Estimated by a model fitted to DFT

With estimated r2SCAN+rVV10, we obtain for SrPd5(0001) on a PdCoO2(01-12) substrate an ideal work of separation of 2.14 J m⁻². With estimated r2SCAN+rVV10, we obtain for K2PtCl4(001) on a TiS3(001) substrate an ideal work of separation of 0.19 J m⁻². Calculations on KBr(001) with a La(001) overlayer with estimated r2SCAN+rVV10 (remark: this method failed a lab check: a work of adhesion's change between two substrates) yield an ideal work of separation of 0.37 J m⁻². With estimated r2SCAN+rVV10, we obtain for I-42d CuGaS2(110) on Immm CsS(101) an ideal work of separation of 0.34 J m⁻². Calculations on InNbO4(110) on a Ta3N5(001) substrate with estimated r2SCAN+rVV10 yield an ideal work of separation of 2.67 J m⁻². Calculations on Mo(111) on a ThNi2(10-10) substrate with estimated r2SCAN+rVV10 yield an ideal work of separation of 4.91 J m⁻². With estimated r2SCAN+rVV10, we obtain for Li(110) on a Pd2Ge(11-21) substrate an ideal work of separation of 2.17 J m⁻². Calculations on NiAl(110) on a Sn(101) substrate with estimated r2SCAN+rVV10 yield an ideal work of separation of 1.75 J m⁻². With estimated r2SCAN+rVV10, we obtain for P4/mbm Hf3Si2(111) on Pm-3m ZrRu(110) an ideal work of separation of 3.62 J m⁻². With estimated r2SCAN+rVV10, we obtain for V(100) on a CaTe(100) substrate (remark: this method failed a lab check: work of separation) an ideal work of separation of 1.08 J m⁻². Calculations on Nb2B3(111) on a TiAl(001) substrate with estimated r2SCAN+rVV10 yield an ideal work of separation of 4.28 J m⁻². Calculations on Pm-3m ZrRu(100) on Fm-3m Pd(100) with estimated r2SCAN+rVV10 yield an ideal work of separation of 5.16 J m⁻².